Machine-learning estimates, not calculations

TiAl<sub>3</sub> (001)/Cs (100) by ML-estimated r²SCAN+rVV10 → work of interfacial separation 0.69 J m⁻²
NdGa<sub>2</sub> (10-11)/TiTe<sub>2</sub> (0001) by ML-estimated r²SCAN+rVV10 → work of interfacial separation 0.98 J m⁻²